# Estimates from a network trained on simulations for real and hypothetical materials (not first-principles results)

When non-crystalline Te52S26Ge17As5 is calculated with ML-r2SCAN+rVV10 (remark: a learned potential made the glass), the per-atom formation energy is 0.0 eV atom⁻¹.
When non-crystalline Al2O3-SiO2-BaO-P2O5 (35.3 mol% Al2O3, 20.1 mol% BaO and 8.6 mol% P2O5, balance SiO2) is calculated with ML-r2SCAN+rVV10 (remark: a learned potential made the glass), the per-atom formation energy is -3.1 eV atom⁻¹.
When amorphous C78H22 at 2.360 g/cm³ is calculated with ML-r2SCAN+rVV10 (remark: a learned potential made the glass), the per-atom formation energy is 0.4 eV atom⁻¹.
When non-crystalline Ni84Si14H2 (ρ = 1.987 g/cm³) is calculated with ML-r2SCAN+rVV10 (remark: a learned potential made the glass), the per-atom formation energy is 0.0 eV atom⁻¹.
When non-crystalline Te79Ag15Zr6 is calculated with ML-r2SCAN+rVV10 (remark: a learned potential made the glass), the per-atom formation energy is 0.0 eV atom⁻¹.
When non-crystalline B0.62Al0.38OxNy (N/(N+O) = 0.85) is calculated with ML-r2SCAN+rVV10 (remark: a learned potential made the glass), the per-atom formation energy is -1.4 eV atom⁻¹.
We ran ML-r2SCAN+rVV10 on non-crystalline HfO2-Ta2O5-SiO2-Bi2O3 (22.1 mol% SiO2, 13.5 mol% Ta2O5 and 9.2 mol% Bi2O3, balance HfO2) (remark: a learned potential made the glass) and found that its per-atom formation energy is -3.1 eV atom⁻¹.
We ran ML-r2SCAN+rVV10 on non-crystalline Te59Se21As20 (remark: a learned potential made the glass) and found that its per-atom formation energy is 0.1 eV atom⁻¹.
When non-crystalline La2O3-HfO2-Y2O3 (29.6 mol% La2O3 and 18.5 mol% Y2O3, balance HfO2) is calculated with ML-r2SCAN+rVV10 (remark: a learned potential made the glass), the per-atom formation energy is -3.8 eV atom⁻¹.
We ran ML-r2SCAN+rVV10 on amorphous Hf60Zr40 oxynitride with 45% N (remark: a learned potential made the glass) and found that its per-atom formation energy is -2.8 eV atom⁻¹.
When non-crystalline Te84P16 is calculated with ML-r2SCAN+rVV10 (remark: a learned potential made the glass), the per-atom formation energy is 0.2 eV atom⁻¹.
We ran ML-r2SCAN on amorphous Si65B21Co14 (remark: a learned potential made the glass) and found that its per-atom formation energy is 0.2 eV atom⁻¹.
We ran ML-r2SCAN+rVV10 on amorphous P34Zr19S47 (remark: a learned potential made the glass) and found that its per-atom formation energy is -0.7 eV atom⁻¹.
We ran ML-r2SCAN+rVV10 on non-crystalline S33Ta27Se27Sb13 (remark: a learned potential made the glass) and found that its per-atom formation energy is -0.7 eV atom⁻¹.
We ran ML-r2SCAN+rVV10 on non-crystalline Te74Se22Ag4 (remark: a learned potential made the glass) and found that its per-atom formation energy is 0.1 eV atom⁻¹.
We ran ML-r2SCAN+rVV10 on non-crystalline GeO2-doped WO3 (24 mol% GeO2) (remark: a learned potential made the glass) and found that its per-atom formation energy is -2.1 eV atom⁻¹.